Crystal; Functional; n-type barrier height [eV]
Mg(0001)–PbO(001) (litharge structure) interface; ML-r2SCAN+rVV10 with HSE06 band edges; 0.79